Surrogate-model predictions

monoclinic HfO2, Be_Hf-Cd_Hf pair / estimated HSE06 / charge-conserving binding energy for Be_Hf(+1) + Cd_Hf(0) → Be_Hf–Cd_Hf(+1) 1.23 eV